Surrogate-model predictions for known or invented materials

At the ML-r2SCAN with HSE06's shift level, a-(TiO2)0.723(HfO2)0.23(Ta2O5)0.047 (remark: a learned potential made the glass; this method failed a lab check) shows an estimated optical band gap Eg from the Tauc plot of 4.12 eV.
At the ML-r2SCAN with HSE06's shift level, amorphous Al41B30Ba29 oxynitride with 11% N (remark: a learned potential made the glass; this method failed a lab check) shows an estimated optical band gap Eg from the Tauc plot of 5.03 eV.
At the ML-r2SCAN with HSE06's shift level, a-Ge24Sb9Te67 (at.%) (remark: a learned potential made the glass; this method failed a lab check) shows an estimated optical band gap Eg from the Tauc plot of 0.52 eV.
According to ML-r2SCAN with HSE06's shift, amorphous Ta68Hf20Ga7Mg5 oxide (remark: a learned potential made the glass; this method failed a lab check) has an estimated optical band gap Eg from the Tauc plot of 4.77 eV.
According to ML-r2SCAN with HSE06's shift, amorphous Bi89Ti11 oxide (remark: a learned potential made the glass; this method failed a lab check) has an estimated optical band gap Eg from the Tauc plot of 3.10 eV.
At the ML-r2SCAN with HSE06's shift level, a-(SiO2)0.54(HfO2)0.31(GeO2)0.15 (remark: a learned potential made the glass; this method failed a lab check) shows an estimated optical band gap Eg from the Tauc plot of 5.99 eV.
According to ML-r2SCAN with HSE06's shift, a-(CaO)0.548(Al2O3)0.19(SiO2)0.262 (remark: a learned potential made the glass; this method failed a lab check) has an estimated optical band gap Eg from the Tauc plot of 5.75 eV.
At the ML-r2SCAN with HSE06's shift level, a-Ge17Sb15Se68 (at.%) (remark: a learned potential made the glass; this method failed a lab check) shows an estimated optical band gap Eg from the Tauc plot of 1.64 eV.